# Surrogate-model predictions for possibly hypothetical materials

Task: estimate the ML-r2SCAN+rVV10 with HSE06 band edges result for hexagonal Ti5Si3(10-10) deposited on GeO2(10-10) (P3_221) (remark: this method failed a lab check).
Answer: n-SBH 0.6 eV

Task: estimate the ML-r2SCAN+rVV10 with HSE06 band edges result for orthorhombic PtGe2(010) deposited on tetragonal Ba2ZrO4(001) (remark: this method failed a lab check).
Answer: n-SBH 1.1 eV

Task: estimate the ML-r2SCAN+rVV10 with HSE06 band edges result for Pm-3m SmRh(110) on F-43m BN(110) (remark: this method failed a lab check; 4f levels left out).
Answer: n-SBH 2.8 eV

Q: What does ML-r2SCAN+rVV10 with HSE06 band edges give for cubic Al(100) deposited on monoclinic Ba2TiO4(001) (remark: this method failed a lab check)?
A: The n-SBH is 2.4 eV.